Machine-learning estimates, not calculations

[surrogate HSE06] In0.5Ga0.5As, with In and Ga in alternate (001) planes (the real alloy is mostly random), K_i-Na_i pair: binding energy (positive if they attract) (K_i(+1) + Na_i(+1) → K_i–Na_i(+2)) = -0.23 eV
[surrogate HSE06] zinc-blende ZnS, Ti_Zn substitution paired with titanium substituting for zinc: reaction energy gain for Ti_Zn(+2) + Ti_Zn(+2) → Ti_Zn–Ti_Zn(+4) = -1.64 eV
[estimated HSE06] α-quartz SiO2, Ga_O-Mg_Si pair: complex binding energy for total charge +3 = 7.49 eV
[surrogate HSE06] bulk hexagonal BN, interstitial Cr atom as a nearest neighbour of one As atom in place of a host N atom: complex binding energy for total charge +1 = 0.94 eV
[estimated HSE06] HfZrO4 [Pc], vacant O site beside Mg at a Zr site, an ordered alloy: binding energy (Fermi level at the host's own trapped hole's level) = 0.93 eV
[surrogate HSE06] zinc-blende GaAs, V_Ga vacancy beside a F atom occupying an As site: binding energy of the pair in charge state -1 = 2.96 eV
[ML-estimated HSE06] m-ZrO2, Sc_Zr-W_Zr complex: association energy for Sc_Zr(0) + W_Zr(+2) → Sc_Zr–W_Zr(+2) = 0.21 eV
[ML-predicted HSE06] diamond-cubic Ge, complex of Pt replacing a Ge atom and substitutional Sb on the Ge sublattice: binding energy, neutral complex from neutral partners = 0.79 eV
[ML-HSE06] zinc-blende SiC, interstitial Cl atom as a nearest neighbour of one Be atom in place of a host Si atom: fixed-charge binding energy (q = -1) = 2.67 eV
[ML-predicted HSE06] bulk 2H-WSe2, Se vacancy beside an Al_W substitution: binding energy (positive if they attract) (Fermi level at the conduction band's bottom) = 0.05 eV
[ML-HSE06] MgO [Fm-3m], interstitial Cl with Mn substituting for Mg as its nearest neighbour: fixed-charge binding energy (q = -1) = 0.62 eV
[ML-predicted HSE06] wurtzite GaN [P63mc], nearest-neighbor pair of a lithium interstitial and interstitial hydrogen: complex binding energy, H_i(-1) + Li_i(+1) → H_i–Li_i(0) = 1.02 eV